single-layer Bi2Se3 in contact with Td-MoTe2 by ML-r2SCAN+rVV10 -> work per unit area to rigidly separate the interface 0.3 J m-2
PbTiO3/KTa0.75Nb0.25O3 on KTaO3(001) by an ML model of a dielectric-dependent hybrid+SOC (remark: this method failed a lab check) -> valence band offset Ev(first layer) − Ev(second layer) 1.1 eV
In3Au(001) surface [Cmcm, no. 63] by ML-r²SCAN -> specific surface energy 0.5 J m-2
Co0.61P0.28W0.06B0.05 glass by ML-r²SCAN (remark: a learned potential made the glass; the modulus is about 15% above a fully relaxed glass's) -> Young's modulus E 179 GPa
TmCsS2(0001) surface [R-3m, no. 166] by ML-r2SCAN+rVV10 -> specific surface energy 0.5 J m-2
AlMg2LiSe4(103) surface [I-42m, no. 121] by ML-r2SCAN+rVV10 -> specific surface energy 0.7 J m-2
single-layer WS2 with an AlYO3 overlayer by ML-r2SCAN with hybrid band edges (remark: a learned potential made the glass; this method failed a lab check) -> ΔEc (insulator relative to the semiconductor) 2.7 eV
Co6Ti7 [R-3m, no. 166] by ML-r²SCAN -> formation energy from the elements -0.2 eV per atom
MnCoYO5 [P21/c, no. 14] by ML-r2SCAN+U -> formation energy from the elements -2.3 eV per atom
Pt2TiZrO8 [P-42m, no. 111], temperature: 300 by ML-r²SCAN -> average LTC at 300 K excluding isotope scattering, from r2SCAN Boltzmann transport calculations 13 W/mK
interface between TiZn3 and ZnO (000-1) by ML-r²SCAN -> interfacial energy -1.0 J m-2
Cmc21 Ag5SbS4(010) on R-3 ZnGeO3(0001) by ML-r2SCAN+rVV10 (remark: this method failed a lab check) -> work per unit area to separate the interface into two free surfaces 0.5 J m-2
Ga2Sr3P4 [C2/c, no. 15], Sc_Ga by ML-DD-RSH-CAM (remark: further charges may be stable) -> E(0/-) - E_VBM 1.9 eV
Zn0.71Al0.11Sn0.11Na0.07O1.13 glass by ML-r2SCAN+rVV10 (remark: a learned potential made the glass) -> formation energy -1.8 eV per atom
Ta2CaN4 [Cmcm, no. 63] by ML-HSE06 -> predicted band gap 1.1 eV
InRb2BS4 [P21/c, no. 14] by ML-r²SCAN -> predicted band gap 3.0 eV